Estimated by a model fitted to DFT

Lu (101̄0) (P6₃/mmc) with a Cr (110) (Im3̄m) overlayer by surrogate r2SCAN+rVV10 => W_sep 3.34 J/m²
Im-3m Nb(100) on Fm-3m NiSi2(111) by surrogate r2SCAN+rVV10 => W_sep 4.05 J/m²
Pm-3m Ni3Si(100) on Pm-3m ScF3(100) by surrogate r2SCAN+rVV10 (remark: this method failed a lab check: work of separation) => W_sep 0.71 J/m²
PrMg₂ (100) (Fd3̄m) with a VN (100) (Fm3̄m) overlayer by surrogate r2SCAN+rVV10 => W_sep 2.01 J/m²
BiOF (001) (P4/nmm) with a NaAlF₄ (010) (Cmcm) overlayer by surrogate r2SCAN+rVV10 => W_sep 0.39 J/m²
TiSi₂ (111) (Fddd) with a NiB (010) (Cmcm) overlayer by surrogate r2SCAN+rVV10 => W_sep 2.25 J/m²
NdPdBi (110) (F4̄3m) with an AgScSe₂ (101̄0) (P3̄m1) overlayer by surrogate r2SCAN+rVV10 => W_sep 1.29 J/m²
TaN (101̄0) (P6̄m2) with a PrCd (110) (Pm3̄m) overlayer by surrogate r2SCAN+rVV10 => W_sep 2.22 J/m²
HfH₂ (112) (I4/mmm) with a Cs (110) (Im3̄m) overlayer by surrogate r2SCAN+rVV10 => W_sep 0.62 J/m²
PtGe (001) (Pnma) with a TaO₂ (101) (P4₂/mnm) overlayer by surrogate r2SCAN+rVV10 => W_sep 1.54 J/m²
Ta₂B (101) (I4/mcm) with a LiPd (101̄0) (P6̄m2) overlayer by surrogate r2SCAN+rVV10 => W_sep 3.97 J/m²
Fm-3m CaF2(110) on Pnnm FeAs2(010) by surrogate r2SCAN+rVV10 => W_sep 0.29 J/m²
Nb₂AlC (0001) (P6₃/mmc) with a HoRh (100) (Pm3̄m) overlayer by surrogate r2SCAN+rVV10 => W_sep 4.59 J/m²
Bi₂Se₃ (0001) (R3̄m) with an AgInSe₂ (110) (I4̄2d) overlayer by surrogate r2SCAN+rVV10 => W_sep 0.2 J/m²
SnTe (100) (Fm3̄m) with a PdCu₃ (100) (Pm3̄m) overlayer by surrogate r2SCAN+rVV10 (remark: this method failed a lab check: work of separation) => W_sep 1.77 J/m²
K (110) bonded to spinel-structured MgAl₂O₄ (001) by surrogate r2SCAN+rVV10 (remark: this method failed a lab check: a work of adhesion's change between two substrates) => W_sep 0.34 J/m²